ML estimates for known or invented materials.

Task: estimate the ML-r2SCAN with hybrid band edges result for a-Al0.9Lu0.1O0.6N0.6/GaN (remark: a learned potential made the glass; this method failed a lab check).
Answer: conduction band discontinuity ΔEc (positive if higher in Al0.9Lu0.1O0.6N0.6) 1.53 eV

Task: estimate the ML-r2SCAN with HSE06 band edges result for Y on Sr's site in SrSiO3 (space group C2/c) (in the growth that favours it most) (remark: further charges may be stable).
Answer: ΔHf (EF = E_VBM + Eg/2) -0.87 eV

Task: estimate the ML-r2SCAN result for CaLa2N (space group P-3m1, No. 164).
Answer: estimated bandgap energy 0.00 eV

Task: estimate the ML-r2SCAN, quasi-harmonic to first order result for Ni8Zn (space group I4/mmm, No. 139).
Answer: average linear CTE at room temperature (r2SCAN) 11.9 ppm/K

Q: What does ML-r2SCAN give for BiCuHfS4 (space group Imma, No. 74)?
A: The K0 is 72 GPa.

Task: estimate the ML-r2SCAN result for CsInI2O2F8 (space group Cm, No. 8).
Answer: enthalpy of formation -1.88 eV per atom

Task: estimate the ML-r2SCAN result for CrCo2Pd9 (space group P4/mmm, No. 123).
Answer: rigidity modulus 64 GPa

Task: estimate the ML-HSE06 + SOC result for the junction between CdTe and Cd0.875Hg0.125Te (substrate: CdTe(001)) (remark: this method failed a lab check).
Answer: conduction band discontinuity ΔEc (positive if higher in Hg0.125Cd0.875Te) -0.17 eV